{"compound": "Ce2GaLa6Mo2Sn3", "space_group": "P1", "method": "ML-r²SCAN", "ΔHf [eV/atom]": -0.5}
{"compound": "Hf14MoO32Tc", "space_group": "P1", "method": "ML-r²SCAN", "ΔHf [eV/atom]": -3.5}
{"compound": "CaO6RuSrY", "space_group": "P2_1", "method": "ML-r²SCAN", "ΔHf [eV/atom]": -2.7}
{"compound": "Ag2Mg12NbSr4Ta", "space_group": "I4/m", "method": "ML-r²SCAN", "ΔHf [eV/atom]": 0.0}
{"compound": "BaO8Ta3", "space_group": "Cmmm", "method": "ML-r²SCAN", "ΔHf [eV/atom]": -3.1}
{"compound": "Cr3FGe7O13", "space_group": "C2/c", "method": "ML-r2SCAN+U", "ΔHf [eV/atom]": -1.8}
{"compound": "Ca10MnGa7Sb12P", "space_group": "P2221", "method": "ML-r2SCAN+rVV10", "ΔHf [eV/atom]": -0.8}
{"compound": "Ca6Pt2Te", "space_group": "P2_1/c", "method": "ML-r²SCAN", "ΔHf [eV/atom]": -0.9}